an ML model of a dielectric-dependent hybrid+SOC predicts that the LaScO3–BaTiO3 heterointerface, pseudomorphic on LaInO3(001) (remark: this method failed a lab check) has a conduction band lineup (second layer measured from the first layer) of -2.7 eV.
ML-r²SCAN predicts that the (631) surface of ScHf4C6 (space group I4/mmm) has a specific surface energy of 2.0 J/m².
ML-r²SCAN gives C6H9ClN4O5 (space group P-1) an ε∞ of 2.7.
ML-r2SCAN+U predicts that monoclinic BiCoO(PO4) (space group P2_1/c, #14) has a mh of 11 mₑ.
ML-r2SCAN+rVV10 predicts that glassy In-Ga (9 at.% Ga, balance In) (remark: a learned potential made the glass) has a tensile modulus of 39 GPa.
ML-r2SCAN+rVV10 predicts that Cu (001) on a NaF (110) (rock salt structure) substrate (remark: this method failed a lab check) has an interface separation energy of 0.6 J/m².
an ML model of the study of a defect (r2SCAN+rVV10, against HSE06's band edges) predicts that the Os_{V} defect in orthorhombic V2O5 (space group Pnma, #62) (remark: further charges may be stable) has an energy of formation of the defect with the Fermi energy at the gap centre, in the growth limit that favours it of 0.6 eV.
ML-r²SCAN gives cubic CGa3 (space group Pm-3m, #221) a G of 47 GPa.